Calculated results with some random noise added

We ran approximate HSE06 on Ta substituting for Hf next to Sc on the Hf sublattice in o-HfO2 (Pca21) (remark: some electrons of Sc_Hf–Ta_Hf(-5) may be the host's own; Sc_Hf–Ta_Hf(-5) may not be converged; some electrons of Sc_Hf–Ta_Hf(-6) may be the host's own; Sc_Hf–Ta_Hf(-6) may not be converged) and found that its -5/-6 level relative to the VBM is 6.22 eV.